At the ML-r²SCAN+U level, Zn2FeSi3SbO11 (C2/c) shows a rigidity modulus of 45.0 GPa. At the ML-r²SCAN+rVV10 level, CoIn2Se4 (P6322) shows an estimated electronic band gap of 0.65 eV. According to ML-DFT (r2SCAN), Y2ZrO5 (P2_1/c) (remark: without LO-TO splitting) has a highest phonon wavenumber at q = 0 (without LO–TO splitting) of 733 cm^-1. According to ML-DFT (r2SCAN), crystalline PtC on top of HfSiO4, with 2 O/nm² at the interface (remark: a learned potential made the glass) has a W_sep (unrelaxed) of 1.50 J/m^2. According to ML-r²SCAN+rVV10, SrCaMg2Cd2Cl12 (P-1) has an electron effective mass of 0.51 m0. At the ML-r²SCAN+rVV10 level, C23H14O (R-3) shows an estimated electronic band gap of 2.38 eV. At the ML-r²SCAN+rVV10 level, amorphous Si57C43 at 2.417 g/cm³ (remark: a learned potential made the glass) shows a formation energy E_f of 0.31 eV atom⁻¹. According to ML-r²SCAN+rVV10 with HSE06 band edges, Au(111) on MgAl2O4(001) (spinel structure) has a barrier height ΦBn of 4.01 eV. According to ML-hybrid DFT (HSE06), Na4SnSi2Se6 (C2) has an estimated electronic band gap of 2.37 eV. According to ML-DFT (r2SCAN), the (10-13) surface of Cu2Re (P-3m1) has a surface energy σ of 2.15 J/m^2. According to ML-r²SCAN+U+rVV10, Tl4Co4At3Cl9 (Pbca) has a hole effective mass mh* of 2.60 m0. At the ML-r²SCAN+rVV10 level, bilayer YS2 (remark: this method failed a lab check) shows an interlayer separation energy of 0.364 J/m^2.